ML estimates for real and hypothetical materials (not simulated directly)

At the ML-r2SCAN+rVV10 level, SiC:H glass (29 at.% Si, 66 at.% C and 5 at.% H, 2.462 g/cc) (remark: a learned potential made the glass) shows a formation energy of 0.5 eV/atom.